# ML estimates for materials that may not exist

With ML-r2SCAN+rVV10, we obtain for a Br2FRbSn(210) slab (P2_1/m) a valence band maximum below the vacuum level of 5.85 eV. With ML-r2SCAN+U, we obtain for a Cr3InO12OsSb(001) slab (P-1) a valence band maximum below the vacuum level of 5.91 eV. With ML-DFT-r2SCAN, we obtain for an O6SiSn2(110) slab (P4_2/mnm) a valence band maximum below the vacuum level of 7.69 eV. Calculations on a Nb2O5Sn(10-2) slab (P1) with ML-DFT-r2SCAN yield a valence band maximum below the vacuum level of 4.65 eV. With ML-DFT-r2SCAN, we obtain for the (210) surface of Mg(NH3)2Br2 (Pnma) a valence band maximum below the vacuum level of 6.56 eV. With ML-DFT-r2SCAN, we obtain for an ordered Cd0.2Zn0.8Te(001) slab (I-4m2) a valence band maximum below the vacuum level of 5.26 eV. With ML-DFT-r2SCAN, we obtain for an ordered CdSnAs1.5P0.5(30-1) slab (C2) a valence band maximum below the vacuum level of 5.15 eV. With ML-r2SCAN+rVV10, we obtain for the (11-23) surface of HfZrPt2S8 (R3c) a valence band maximum below the vacuum level of 5.97 eV.